Approximate values from a learned model for known or invented materials (not simulated directly).

With ML-r2SCAN, we obtain for monoclinic CaRu(PO4)2 (201) [#12] an IP of 6.51 eV.